crystal  space group  case  method  remark  result
hafnium germanide Hf3Ge  P6_3/mmc  (30-31) surface plane  ML-r2SCAN meta-GGA  -  work function Φ 3.93 eV
film of Pm-3m TbZn(110) on Pm-3m LaAlO3(110)  -  -  ML-r2SCAN+rVV10  this method failed a lab check  ideal work of separation 2.10 J/m2
Sb0.14Se0.86 glass  -  -  an ML model of a learned potential  -  density ρ 4.53 g/cc
Al0.0625Ga0.9375As0.1875Sb0.8125/In0.875Al0.125As0.6875P0.3125 heterostructure, pseudomorphic on GaSb(001)  -  -  ML-HSE06 with spin–orbit coupling  this method failed a lab check  valence band offset of Al0.0625Ga0.9375As0.1875Sb0.8125 with respect to In0.875Al0.125As0.6875P0.3125 0.59 eV
magnesium beryllium cadmium sulfide Mg7BeCd24S32  P-4m2  -  ML-HSE06 hybrid DFT  -  electronic dielectric constant 4.81
gold hafnium fluoride AuHfF6  I4/mmm  -  ML-r2SCAN+rVV10  -  E_f -2.84 eV atom⁻¹
silicon boron aluminum lanthanum oxynitride glass (B/(Si+B+Al+La) = 0.24, Al/(Si+B+Al+La) = 0.18, La/(Si+B+Al+La) = 0.17, N/(N+O) = 0.5)  -  -  ML-r2SCAN+rVV10  a learned potential made the glass  tensile modulus 115 GPa
Au2CSe  P-1  -  ML-r2SCAN+rVV10, from the Fermi surface  -  average unscreened plasma frequency 3.04 eV
K2Gd2Y2O3NI5  C2/m  -  ML-HSEsol  -  estimated band-gap energy 3.11 eV
BaSi6 on Si(001), with segregated F  -  -  ML-r2SCAN with HSE06 band edges  this method failed a lab check  n-type barrier height 0.62 eV
In2AlSb  Fm-3m  -  ML-DFT (PBEsol)  -  resistivity ρ at 300 K 17.5 μΩ cm
C2/c Bi2Se3O10(100)/Fm-3m NaBr(110) heterojunction  -  -  ML-r2SCAN+rVV10 with HSE06 band edges  -  valence band offset of Bi2Se3O10 with respect to NaBr -1.27 eV
scandium zirconium tantalum nitride Sc2ZrTaN5  C2/m  interstitial H (H_i)  an ML model of the study of a defect (r2SCAN, against HSE06's band edges, with one trapped carrier's self-interaction removed)  further charges may be stable  defect formation energy for a midgap Fermi level, minimized over the allowed atomic chemical potentials 0.20 eV
Rb2PtCl2F4  I4/mmm  -  ML-r2SCAN meta-GGA  -  estimated band-gap energy 2.39 eV
amorphous Al47Ta27Si26 oxide  -  -  ML-r2SCAN meta-GGA  a learned potential made the glass  formation energy -3.01 eV atom⁻¹
Bi2Ti2O7  Fd-3m  (210) surface  ML-RPBE  -  Ead of N using RPBE 2.30 eV